All values below are estimates from a machine-learned model of what the named method would give, not calculations or measurements. Some random noise has been added.

System: the nearest-neighbour configuration of substitutional Li on the Hf site and a single Li atom replacing Hf in polar orthorhombic HfO2 (remark: all defects neutral); functional: surrogate HSE06; defect-pair binding energy: 0.2 eV.
Within the surrogate HSE06 approximation, the neutral complex binding energy for substitutional Cd on the Zn site immediately neighbouring a single O atom replacing S in zinc-blende ZnS takes the value 1.1 eV.
For substitutional Sb on the Ti site and the H interstitial in adjacent positions in the anatase TiO2 lattice (remark: all defects neutral), the pairwise binding energy expected from surrogate HSE06 is 0.65 eV.
Evaluating the defect-pair binding energy (all species neutral, positive for attraction) for a single As atom replacing O paired with Mo occupying one Hf site at nearest-neighbour distance in HfO2 (P21/c) with surrogate HSE06 gives 1.60 eV.
Next is one Pt atom in place of a host Zn atom as a nearest neighbour of a vacancy left by a missing Zn atom in zinc-blende ZnSe (remark: all defects neutral), where surrogate HSE06 puts the defect-pair binding energy at 1.56 eV.
If you need the defect-defect binding energy for a defect pair in MgO (Fm-3m) with the N interstitial next to the C interstitial (remark: all defects neutral), surrogate HSE06 gives 3.8 eV.
Density functional theory with surrogate HSE06 puts the neutral-pair binding energy for monoclinic HfO2 containing the Bi-on-O substitution and the Sc_i defect as nearest neighbours at about 2.6 eV.
In the case of substitutional Cu on the Ga site and a single Ag atom replacing Ga on neighbouring sites in zinc-blende GaP (remark: all defects neutral), the defect-pair binding energy from surrogate HSE06 is about 0.3 eV.
Our surrogate HSE06 estimate of the pair binding energy (energy of the isolated neutral defects minus that of the neutral pair) for a vacancy left by a missing B atom directly beside one Sc atom in an interstitial position in BAs is about 3.8 eV.
